ML-r2SCAN with HSE06's shift predicts that amorphous P–Te–Se (19 at.% P, 48 at.% Te and 33 at.% Se) (remark: a learned potential made the glass; this method failed a lab check) has an estimated Tauc gap of 0.8 eV. ML-r2SCAN with HSE06's shift gives amorphous Y-Si-O-N (cation ratio Y:Si = 95:5, N/(N+O) = 0.31) (remark: a learned potential made the glass; this method failed a lab check) an estimated Tauc gap of 3.3 eV. ML-r2SCAN with HSE06's shift gives amorphous HfZrNbOx (Hf:Zr:Nb = 59:25:16) (remark: a learned potential made the glass; this method failed a lab check) an estimated Tauc gap of 4.5 eV. ML-r2SCAN with HSE06's shift predicts that amorphous TiBaZrNbOx (Ti:Ba:Zr:Nb = 54:20:14:12) (remark: a learned potential made the glass; this method failed a lab check) has an estimated Tauc gap of 4.3 eV. ML-r2SCAN with HSE06's shift predicts that amorphous MgHfZrOx (Mg:Hf:Zr = 44:30:26) (remark: a learned potential made the glass; this method failed a lab check) has an estimated Tauc gap of 5.4 eV. ML-r2SCAN with HSE06's shift gives amorphous Ti42N22Ba21Y15 oxynitride with 47% N (remark: a learned potential made the glass; this method failed a lab check) an estimated Tauc gap of 3.1 eV. ML-r2SCAN with HSE06's shift gives amorphous Ta45Zr30Al20Si5 oxide (remark: a learned potential made the glass; this method failed a lab check) an estimated Tauc gap of 4.9 eV. ML-r2SCAN with HSE06's shift predicts that amorphous Ge25Se33S32Te10 (remark: a learned potential made the glass; this method failed a lab check) has an estimated Tauc gap of 1.7 eV.